Estimates for ideal, clean interfaces

{"compound": "Pt2Ge(11-21) (P-62m) on a TmIn3(110) (Pm-3m) substrate", "method": "surrogate r2SCAN+rVV10", "work of separation [J/m²]": 2.74}
{"compound": "Fe(100) (Im-3m) on a Nb(111) (Im-3m) substrate", "method": "surrogate r2SCAN+rVV10", "work of separation [J/m²]": 4.5}
{"compound": "Co2Si(100) (Pnma) on a TiS3(101) (P2_1/m) substrate", "method": "surrogate r2SCAN+rVV10", "remark": "this method failed a lab check: work of separation", "work of separation [J/m²]": 2.84}
{"compound": "I-42d CdGeAs2(100) on Pna21 ZnCl2(100)", "method": "surrogate r2SCAN+rVV10", "work of separation [J/m²]": 0.54}
{"compound": "PtGe2(101) (Pnnm) on a LaMg3(111) (Fm-3m) substrate", "method": "surrogate r2SCAN+rVV10", "work of separation [J/m²]": 2.58}
{"compound": "ZrPtGe(100) (Pnma) on a CdZnTe2(001) (P-4m2) [zincblende (100)] substrate", "method": "surrogate r2SCAN+rVV10", "remark": "this method failed a lab check: work of separation", "work of separation [J/m²]": 2.02}
{"compound": "BaS(100) (Fm-3m) on a SnS2(0001) (P-3m1) substrate", "method": "surrogate r2SCAN+rVV10", "work of separation [J/m²]": 0.41}
{"compound": "WC(10-10) (P-6m2) on a SrSi6N8(010) (Imm2) substrate", "method": "surrogate r2SCAN+rVV10", "remark": "this method failed a lab check: work of separation", "work of separation [J/m²]": 2.26}
{"compound": "Ta(100) (Im-3m) on a TmAu(100) (Pm-3m) substrate", "method": "surrogate r2SCAN+rVV10", "work of separation [J/m²]": 3.46}
{"compound": "P63/mmc Nb2GaC(0001) on P42/mnm IrO2(110)", "method": "surrogate r2SCAN+rVV10", "work of separation [J/m²]": 5}
{"compound": "Pm-3m TmMg(100) on Cmcm TiSi2(010)", "method": "surrogate r2SCAN+rVV10", "work of separation [J/m²]": 3.27}
{"compound": "P63/mmc Mg(0001) on P6222 NbSi2(0001)", "method": "surrogate r2SCAN+rVV10", "work of separation [J/m²]": 2.04}